crystal  symmetry  system  method  γ_surf [J m⁻²]
Mn-Sn compound Mn₃Sn  P4/mmm  (1 0 0)-oriented surface  ML-r2SCAN  1.22